We used a machine-learned model to estimate what the named method would give for every value below; these are not calculations or measurements. Some random noise has been added.

ML-HSE06 defect-pair binding energy for Zr at a site normally held by W and the Mn_W substitutional defect side by side in bulk 2H-WSe2 (remark: all defects neutral): about 0.25 eV.
For a system consisting of Se occupying one Si site adjacent to Ru at a site normally held by Ge in SiGe, the ML-HSE06 association energy (energy released on pairing, with all species neutral) is 2.0 eV.
Result for one H atom in an interstitial position and S on the Ge sublattice side by side in Ge, ML-HSE06 level, pair binding energy (energy of the isolated neutral defects minus that of the neutral pair): 1.57 eV.
[ML-HSE06] The binding energy (cost of moving the two defects far apart, all species neutral) for the Ru_i defect next to As at a site normally held by N in AlN is 1.35 eV.
For the relaxed interfacial work of separation for the RuAl(110)/Hf-ended orthorhombic perovskite-type SrHfO3(101) stack with Cl impurities at 9.8e14 cm⁻² between the layers (remark: this method failed a lab check: a work of adhesion's change between two substrates), the ML-r2SCAN+rVV10 value is 0.7 J/m².
Note on interstitial Ti in the interfacial region of Sb/SiGe(110) (remark: an idealized interface): best-site segregation energy (interface minus semiconductor interior) with ML-r2SCAN is -0.55 eV.
The value we adopt for the ML-HSE06 pair dissociation energy (energy needed to split the neutral pair into isolated neutral defects) of one Cu atom in place of a host Ge atom paired with Pt on the Ge sublattice at nearest-neighbour distance in Ge (Fd-3m) is about 0.7 eV.
The ML-r2SCAN prediction for the work of separation (relaxed separated slabs minus the joined interface, per unit area, with the impurity on its preferred side) of the Ru(0001)/Zr-ended aluminium diboride-type ZrB2(0001) stack with B at 14.1 atoms per nm² between the layers (remark: not checked against measurements) is 4.79 J/m².
Within ML-HSE06, the pair binding strength (energy by which the neutral pair lies below its separate neutral constituents) for a single P atom replacing Si in the first coordination shell of a single Pt atom replacing Si in SiGe, ordered as zinc blende (the real alloy is random) comes to 1.0 eV.
